TaNbO4F2 (Fmmm) was studied in ML-r2SCAN and r2SCAN+rVV10, where its optical dielectric constant equals 4.1.
Within ML-HSE06, rhombohedral AgCrS2 (R3m) is found to have an optical dielectric constant of 9.
Within ML-r2SCAN, tetragonal Ag2CaSiO4 (I-4) is found to have an optical dielectric constant of 3.8.
trigonal BaSrZn4N4 (P-3m1) was studied in ML-r2SCAN, where its high-frequency dielectric constant ε∞ (r2SCAN) equals 7.6.